Rough figures, taken from calculations and perturbed at random.

Our approximate dielectric-dependent hybrid+SOC estimate of the conduction band offset of β-Al1.25In0.25Ga0.5O3 with respect to β-Ga2O3 for β-Ga2O3/β-Al1.25In0.25Ga0.5O3 on β-Ga2O3(001) is about 0.5 eV.
The table lists the approximate PBE0 (4-/2-) defect level above the top of the valence band for a Sr substitutional on Hf next to a Sr substitutional on Hf in ferroelectric orthorhombic HfO2 as 2.4 eV.
With exchange and correlation described by approximate r2SCAN with HSE06 band edges, the electron injection barrier for Ni3Si on O-terminated diamond(111) (remark: this method failed its lab check) is 3.8 eV.
The approximate r2SCAN meta-GGA functional places the (0/1+) defect level above the top of the valence band for an As substitutional on N in wurtzite AlN (P6_3mc, #186) (remark: As_N can rearrange into a lower defect) at 0.7 eV.
In approximate r2SCAN meta-GGA, the solute energy within Al0.25Ga0.75N referenced to that within GaN associated with sulfur substituted for nitrogen at the interface of Al0.25Ga0.75N grown on GaN(0001) (impurity sheet density 2.85×10¹⁴ cm⁻²) is about 0.10 eV.
Entry for an Al substitutional on Hf next to a N substitutional on O in HfO2 (Pca2_1, #29): approximate HSE06 hybrid DFT complex binding energy (neutral defects, > 0 is attractive) = 1.82 eV.
In approximate HSE06 hybrid DFT, the complex binding energy (Ti_Si^{0} + v_N^{1-} ⇌ (Ti_Si-v_N)^{1-}, > 0 is attractive) associated with a Ti substitutional on Si next to a missing N atom in beta-Si3N4 is about 2.3 eV.
At the approximate r2SCAN+rVV10 with HSE06 band edges level, the valence band offset of MoSi2N4 with respect to Mo0.75W0.25S2 for a vertical MoxW1−xS2 (x = 0.75)/MoSi2N4 heterostructure of monolayers (remark: this method failed a lab check: barrier for holes) is 0.1 eV.
Using approximate r2SCAN meta-GGA, we find that the ΔE_seg (In0.25Ga0.75N bulk → interface) for antimony substituted for nitrogen at the interface of In0.25Ga0.75N grown on GaN(0001) (impurity sheet density 2.85×10¹⁴ cm⁻²) is -0.16 eV.
Checked the approximate r2SCAN (Ansatz, on VASP's structure) electron SBH shift for substitutional P on Si site 3 (4 Ti and 2 Si neighbors) in layer 1 of the a-Ti0.50Si0.50/Si interface (sample 7) and got 0.0 eV.
When a substitutional N atom next to a substitutional Sn atom in diamond cubic Si (Fd-3m, #227) is treated with approximate HSE06 hybrid DFT, the complex binding energy (N_Si^{1+} + Sn_Si^{0} ⇌ (N_Si-Sn_Si)^{1+}, > 0 is attractive) is 0.57 eV.
System: a C substitutional on O next to a N substitutional on O in corundum (Al2O3); functional: approximate r2SCAN meta-GGA; (2-/1-) defect level above the top of the valence band: 4.30 eV.
System: Sb in Ru at 500 K; functional: approximate r2SCAN meta-GGA; Gibbs free energy of grain boundary segregation: about -0.71 eV.
For reference, the approximate HSE06+SOC valence band offset of Al0.6875Ga0.3125Sb with respect to In0.8125Ga0.1875As0.8125Sb0.1875 for the AlxGa1−xSb (x = 0.6875)/In0.8125Ga0.1875As0.8125Sb0.1875 heterojunction, strained to GaSb (001) is -0.04 eV.
Here the ΔE_seg (bulk reference) for the Sb-doped a-Ti0.33(Si,Ge)0.67/Si0.5Ge0.5 interface (sample 4, dopant on Si site 7 of the film, next to 4 Ti, 2 Ge and 2 Si) is given by approximate r2SCAN (VASP, relaxed) as -0.5 eV.
Method: approximate HSE06 hybrid DFT; property: complex binding energy (n-type limit, EF = Ec, > 0 is attractive); structure: a N substitutional on O next to a Si substitutional on In in bixbyite In2O3; value: 0.55 eV.
